{"compound": "SiO2/HfO2 (amorphous, oxide dipole layer with Ge/Zr = 50/50)", "method": "ML-DFT (r2SCAN)", "remark": "a learned potential made the glass; this method failed a lab check; the HfO2 is largely crystalline", "threshold shift [V]": -0.08}
{"compound": "Ta6Co5Hg2", "space_group": "I4/mmm", "method": "ML-DFT (r2SCAN)", "energy of formation [eV/atom]": 0.0}
{"compound": "La2Al4O9", "space_group": "C2", "method": "ML-DFT (r2SCAN)", "shear modulus [GPa]": 55}
{"compound": "Ni3P2O8", "space_group": "Cmce", "method": "ML-PBEsol+U", "static permittivity": 8}
{"compound": "scandium oxysulfide (0001)/monoclinic gallium oxide (100) junction", "method": "ML-r2SCAN+rVV10", "remark": "this method failed a lab check", "work of separation [J/m²]": 1.1}
{"compound": "ZnS0.625Se0.125Te0.25/In0.0625Al0.625Ga0.3125As interface grown on AlAs0.1875P0.8125(001)", "method": "ML-HSE06 + SOC", "remark": "this method failed a lab check", "electron barrier from the first layer into the second [eV]": 0.0}
{"compound": "double-layer HfTe2I2", "method": "ML-r2SCAN+rVV10", "remark": "this method failed a lab check", "work of separation [J/m²]": 0.24}
{"compound": "tantalum carbide (100)/single-layer hafnium disulfide contact", "method": "ML-r2SCAN+rVV10 with HSE06 band edges", "remark": "this method failed a lab check", "electron barrier [eV]": 0.3}